{"compound": "Si5IrN2O11", "space_group": "P63cm", "system": "(11-20) surface", "method": "ML-r2SCAN+rVV10", "valence band maximum below the vacuum level [eV]": 6.4}
{"compound": "HfAs4O12(001) surface", "space_group": "Pbcn", "method": "ML-r2SCAN", "valence band maximum below the vacuum level [eV]": 8.4}
{"compound": "Cu8Cd7NiO16(120) surface", "space_group": "C2/m", "method": "ML-r2SCAN", "valence band maximum below the vacuum level [eV]": 4.5}
{"compound": "Bi2Co4O9(100) surface", "space_group": "Pbam", "method": "ML-PBEsol", "valence band maximum below the vacuum level [eV]": 3.8}
{"compound": "AgLaSb2O7", "space_group": "Cmc21", "system": "(010) surface", "method": "ML-r2SCAN", "valence band maximum below the vacuum level [eV]": 5.8}
{"compound": "SrZr2O5", "space_group": "Pbam", "system": "(111) surface", "method": "ML-r2SCAN", "valence band maximum below the vacuum level [eV]": 5.6}
{"compound": "MnY2Mo2O12(010) surface", "space_group": "Pbcn", "method": "ML-r2SCAN", "valence band maximum below the vacuum level [eV]": 7.5}
{"compound": "Ag2CdSiTe2Se2(101) surface", "space_group": "P21/m", "method": "ML-r2SCAN", "valence band maximum below the vacuum level [eV]": 5.3}
{"compound": "natisite-type Na2TiGeO5(101) surface", "method": "ML-r2SCAN", "valence band maximum below the vacuum level [eV]": 5.6}
{"compound": "Al3GaAg4S8(10-1) surface", "space_group": "P1", "method": "ML-r2SCAN+rVV10", "valence band maximum below the vacuum level [eV]": 6.1}
{"compound": "Ba9Sn16Zr8O25Se2S14", "space_group": "I4/mmm", "system": "(102) surface", "method": "ML-r2SCAN", "valence band maximum below the vacuum level [eV]": 3.8}
{"compound": "C8H5CuN7O2(010) surface", "space_group": "P-1", "method": "ML-r2SCAN", "valence band maximum below the vacuum level [eV]": 6.4}
{"compound": "MgIn3SnP5(001) surface", "space_group": "Cm", "method": "ML-r2SCAN+rVV10", "valence band maximum below the vacuum level [eV]": 5.1}
{"compound": "SrV2O6", "space_group": "Pnma", "system": "(201) surface", "method": "ML-r2SCAN", "valence band maximum below the vacuum level [eV]": 6.9}
{"compound": "Ba6ZnRu2O12(42-1) surface", "space_group": "C2/m", "method": "ML-r2SCAN", "valence band maximum below the vacuum level [eV]": 3.1}
{"compound": "Cs2Cd3TeO3", "space_group": "C2/m", "system": "(001) surface", "method": "ML-r2SCAN+rVV10", "valence band maximum below the vacuum level [eV]": 2.7}
{"compound": "YInS3(001) surface", "space_group": "P-1", "method": "ML-r2SCAN+rVV10", "valence band maximum below the vacuum level [eV]": 6.8}
{"compound": "KSrAlMoO6(110) surface", "space_group": "F-43m", "method": "ML-r2SCAN", "valence band maximum below the vacuum level [eV]": 6.2}
{"compound": "In2NiMo4Se8(001) surface", "space_group": "P21/m", "method": "ML-r2SCAN", "valence band maximum below the vacuum level [eV]": 4.7}
{"compound": "AlSe(0001) surface", "space_group": "P-62c", "method": "ML-r2SCAN+rVV10", "valence band maximum below the vacuum level [eV]": 5.8}
{"compound": "ThZrN2Te(10-1) surface", "space_group": "P21/m", "method": "ML-r2SCAN+rVV10", "valence band maximum below the vacuum level [eV]": 4.8}
{"compound": "Ba2Ag2HfS5(31-1) surface", "space_group": "C2/m", "method": "ML-r2SCAN+rVV10", "valence band maximum below the vacuum level [eV]": 4.6}
{"compound": "MnSn3Ge12S16(10-14) surface", "space_group": "R-3m", "method": "ML-r2SCAN", "valence band maximum below the vacuum level [eV]": 4.7}
{"compound": "Nd2SrTcO6(001) surface", "space_group": "P4/mmm", "method": "ML-r2SCAN", "remark": "4f levels left out", "valence band maximum below the vacuum level [eV]": 3.1}